Estimated by a model fitted to DFT

Formula, Method, Remark, Result
Pnma NiGe(001) on Fm-3m Pt(111), surrogate r2SCAN+rVV10, -, separation work 3.55 J m-2
cubic HoTl(100)/cubic Rb3AuO(100) interface, surrogate r2SCAN+rVV10, this method failed a lab check: work of separation, separation work 1.53 J m-2
tetragonal LaCuOSe(102)/cubic Li2AgSb(110) interface, surrogate r2SCAN+rVV10, -, separation work 0.9 J m-2
Fddd TiGe2(010) on R-3m Ba3V2O8(0001), surrogate r2SCAN+rVV10, this method failed a lab check: work of separation, separation work 0.36 J m-2
I4/m Nb5Se4(110) on P63/mmc V2GaC(0001), surrogate r2SCAN+rVV10, -, separation work 2.77 J m-2
hexagonal Ti(10-10)/cubic Na2Se(111) interface, surrogate r2SCAN+rVV10, this method failed a lab check: work of separation, separation work 0.94 J m-2
Ru(0001)/Ca-ended orthorhombic perovskite-type CaTiO3(010) interface, surrogate r2SCAN+rVV10, this method failed a lab check: a work of adhesion's change between two substrates, ideal work of separation (W_sep) 1.11 J m-2
hexagonal Re(0001)/trigonal SrMg2N2(10-11) interface, surrogate r2SCAN+rVV10, this method failed a lab check: work of separation, separation work 1.79 J m-2
fcc Au(100)/α-CdP2(100) interface, surrogate r2SCAN+rVV10, this method failed a lab check: work of separation, separation work 1.44 J m-2
Pm-3m Ca3PN(110) on P21/c As2S3(010), surrogate r2SCAN+rVV10, -, separation work 0.75 J m-2
tetragonal CoPt(001)/tetragonal ZnGa2Se4(100) interface, surrogate r2SCAN+rVV10, this method failed a lab check: work of separation, separation work 1.89 J m-2
R-3c Ni3C(11-23) on Pnma Ni2Ge(001), surrogate r2SCAN+rVV10, -, separation work 3.81 J m-2
cubic LaRu2(110)/cubic ScNiBi(110) interface, surrogate r2SCAN+rVV10, this method failed a lab check: work of separation, separation work 2.49 J m-2
orthorhombic Ag3Sn(001)/cubic SrTiO3(100) interface, surrogate r2SCAN+rVV10, this method failed a lab check: work of separation, separation work 0.75 J m-2
cubic ZrRu(100)/rhombohedral RbLaO2(0001) interface, surrogate r2SCAN+rVV10, this method failed a lab check: work of separation, separation work 0.52 J m-2
cubic Ir(111)/fcc Pb(110) interface, surrogate r2SCAN+rVV10, -, separation work 2.49 J m-2
Fm-3m LaP(100) on F-43m ZnTe(100), surrogate r2SCAN+rVV10, -, separation work 1.04 J m-2
tetragonal CuGaSe2(103)/zinc-blende BeTe(110) interface, surrogate r2SCAN+rVV10, -, separation work 0.36 J m-2
orthorhombic BaZnF4(010)/orthorhombic LaScO3(100) interface, surrogate r2SCAN+rVV10, -, separation work 1.03 J m-2
cubic Ir(110)/orthorhombic YSi(111) interface, surrogate r2SCAN+rVV10, -, separation work 4.36 J m-2
anti-ThCr2Si2-type Gd2BiO2(101)/tetragonal Ti4O5(100) interface, surrogate r2SCAN+rVV10, -, separation work 1.85 J m-2
tetragonal Pd4S(100)/FeB-type ZrGe(010) interface, surrogate r2SCAN+rVV10, -, separation work 3.73 J m-2
hexagonal Ru(0001)/tetragonal CuAu(101) interface, surrogate r2SCAN+rVV10, -, separation work 3.52 J m-2
bcc Na(110)/rhombohedral SnSb2Te4(0001) interface, surrogate r2SCAN+rVV10, this method failed a lab check: work of separation, separation work 0.9 J m-2